According to ML-r2SCAN, the (010) surface of C₁₀H₅ClO₃ [P1̄] (from the bulk band edges) has an ionisation energy of 5.64 eV.

According to ML-r2SCAN, the (101̄) surface of C₁₇H₁₅ClO₂S [P1̄] (from the bulk band edges) has an ionisation energy of 5.31 eV.